Calculated results with some random noise added

compound & space group & system & method & remark & result \\
\hline
Hf0.5Zr0.5O2 in hafnia's polar orthorhombic form, with Hf and Zr in alternate (001) planes & - & substitutional La on the Hf site with Sr occupying one Hf site as its nearest neighbour & approximate HSE06 & - & binding energy evaluated at the conduction band's bottom -0.29 eV \\
bixbyite In2O3 & - & nearest-neighbour configuration of Ti on the In sublattice and Mg at a site normally held by In & approximate HSE06 & - & binding energy for E_F pinned at mid-gap 0.19 eV \\
Si-I & - & nearest-neighbour configuration of interstitial F and a vacant Si site & approximate HSE06 & - & fixed-charge binding energy (q = +1) 2.15 eV \\
alpha-Al2O3 & - & extra H atom between lattice sites and C on the Al sublattice on neighbouring sites & approximate HSE06 & C_Al–H_i(-4) can rearrange into a lower defect; some electrons of C_Al–H_i(-4) may be the host's own; C_Al–H_i(-4) may not be converged; the host may rearrange around C_Al(-3) & binding energy (Fermi level at the conduction band's bottom) 2.19 eV \\
4H-SiC & - & S on C's site next to a vacancy of C & approximate HSE06 & - & fixed-charge binding energy for S_C(+1) + v_C(0) → S_C–v_C(+1) 2.07 eV \\
cubic diamond (C) & - & phosphorus on the carbon site beside an aluminum atom occupying a carbon site & approximate HSE06 & - & binding energy of the complex formed via Al_C(0) + P_C(+1) → Al_C–P_C(+1) -0.54 eV \\
bulk hexagonal BN & - & O on the N sublattice with the Al_B substitutional defect as its nearest neighbour & approximate HSE06 & - & binding energy (positive if they attract) (Al_B(0) + O_N(0) → Al_B–O_N(0)) 2.42 eV \\
polar orthorhombic HfO2 & - & N at a site normally held by O in the first coordination shell of substitutional Ti on the Hf site & approximate HSE06 & - & binding energy (positive if they attract) (N_O(+3) + Ti_Hf(0) → N_O–Ti_Hf(+3)) 1.72 eV \\
hexagonal La2O3 & - & O vacancy beside the La vacancy & approximate HSE06 & v_La–v_O(-5) may not be converged & binding energy (positive if they attract) (Fermi level at the conduction band's bottom) -1.27 eV \\
wurtzite GaN & P63mc & Be_Ga-Fe_Ga pair & approximate HSE06 & - & equilibrium binding energy at the conduction band's bottom -0.2 eV \\
anatase TiO2 & I41/amd & complex of F on the O sublattice and N substituting for O at nearest-neighbour separation & approximate HSE06 & - & binding energy (positive if they attract) (between neutral defects) 2.23 eV \\
zinc-blende BAs & - & H atom at an interstitial site beside a vacant As site & approximate HSE06 & v_As–H_i can rearrange into a lower defect; v_As(+1) can rearrange into a lower defect & association energy for v_As(+1) + H_i(0) → v_As–H_i(+1) 3.5 eV \\
beta-Si3N4 & P63/m & Ge on the Si site paired with Ti on the Si site & approximate HSE06 & Ge_Si–Ti_Si(-3) has rearranged away from the named sites; some electrons of Ge_Si–Ti_Si(-3) may be the host's own & binding energy with the Fermi level at the conduction band's bottom -1.2 eV \\
bixbyite Y2O3 & - & N-on-O substitution paired with Si substituting for Y at nearest-neighbour distance & approximate HSE06 & N_O–Si_Y(+5) has rearranged away from the named sites; N_O–Si_Y(+5) may not be converged & complex binding energy with E_F at the host's own trapped hole's level 0.38 eV \\
cubic Sc2O3 & Ia-3 & Al on Sc's site next to interstitial H & approximate HSE06 & - & binding energy in the neutral charge state -0.05 eV \\
wurtzite AlN & P63mc & complex of Li substituting for Al and Ti substituting for Al & approximate HSE06 & - & binding energy (positive if they attract) (Fermi level at mid-gap) 1.29 eV \\